These calculated values have been blurred a little, so none is exact.

[approximate r²SCAN+rVV10 with HSE06 band edges] The valence band offset E_v(film) − E_v(substrate) for BaB2Se6 (001) grown on Sm2O2S (0001) (remark: 4f levels left out) is about 0.5 eV.
Estimated energy of segregation per defect for the Σ9(221) iridium grain boundary containing an interstitial oxygen impurity at position 1 (approximate DFT-r2SCAN): about -0.9 eV.
The (0/+) CTL above the VBM obtained with approximate DFT-HSE06 for a silicon vacancy neighboring oxygen substituting for carbon (V_{Si}–O_{C}) in 4H-SiC is about 0.34 eV.
Estimated pairing energy (neutral pair from neutral constituents, energy cost of separating the pair) for Nb on Zr's site next to Y on Zr's site in monoclinic ZrO2 (P21/c) (approximate DFT-HSE06): about 3.51 eV.
For a sulfur vacancy neighboring titanium substituting for molybdenum (V_{S}–Ti_{Mo}) in molybdenite (MoS2) (P6_3/mmc), we find the approximate DFT-HSE06 pairing energy (neutral pair from neutral constituents, energy cost of separating the pair) to be 0.26 eV.
At the approximate DFT-r2SCAN level, the energy of the highest saddle point for an impurity jump for Mo migration by the vacancy mechanism in NiSi (Pnma, orthorhombic, on Ni's site, paired with a vacancy of Ni) is about 1.74 eV.
In approximate DFT-HSE06, the (-/0) CTL below the CBM associated with Ca on Ga's site next to Cd on Ga's site in wurtzite GaN (P63mc) is about 2.89 eV.
Approximate DFT-HSE06 predicts the pairing energy (neutral pair from neutral constituents, energy cost of separating the pair) for silicon substituting for gallium neighboring copper substituting for gallium (Si_{Ga}–Cu_{Ga}) in zinc-blende GaAs (F-43m) to be about 1.6 eV.
Approximate DFT-r2SCAN predicts the [0 1 0] migration barrier for diffusion of interstitial sodium in orthorhombic YF3 (q=+1) to be 0.97 eV.
The approximate r²SCAN (VASP, unrelaxed, k points: 2) value of the change in electron Schottky barrier height for substitutional P on Si site 3 (4 Ti and 2 Si neighbors) in layer 1 of the a-Ti0.50(Si,Ge)0.50/Si0.5Ge0.5 interface (sample 6) is about -0.1 eV.
When diffusion of interstitial antimony in rutile GeO2 (q=+5) is treated with approximate DFT-HSE06, the [0 1 0] migration barrier is 2.47 eV.
